Surrogate-model predictions

surrogate r2SCAN+rVV10 run on Al2O3(0001) [R-3c]/Ge2Sb2Te5(0001) [P-3m1] interface finished: work of separation W_sep = 0.4 J m-2
surrogate r2SCAN+rVV10 run on interface between Ti(0001) and Ti-terminated CaTiO3(010) (remark: this method failed a lab check: a work of adhesion's change between two substrates) finished: work of separation W_sep = 3.1 J m-2
surrogate r2SCAN+rVV10 run on P6/mmm CoSn(0001) on Pm-3m MgPd(100) finished: work of separation W_sep = 3 J m-2
surrogate r2SCAN+rVV10 run on Co2B(101) [I4/mcm]/SnO2(100) [P42/mnm] interface (remark: this method failed a lab check: work of separation) finished: work of separation W_sep = 2.1 J m-2
surrogate r2SCAN+rVV10 run on ThGe(100) [Fm-3m]/TiSi(210) [Pnma] interface finished: work of separation W_sep = 2 J m-2
surrogate r2SCAN+rVV10 run on Fe3Al2Si4(010) [Cmcm]/Sr2Nb2O7(010) [Cmc21] interface (remark: this method failed a lab check: work of separation) finished: work of separation W_sep = 1.3 J m-2
surrogate r2SCAN+rVV10 run on Mn2Au(001) [I4/mmm]/NaCl(100) [Fm-3m] interface (remark: this method failed a lab check: work of separation) finished: work of separation W_sep = 0.4 J m-2
surrogate r2SCAN+rVV10 run on ZrTe(10-10) [P-6m2]/NaF(100) [Fm-3m] interface (remark: this method failed a lab check: work of separation) finished: work of separation W_sep = 0.2 J m-2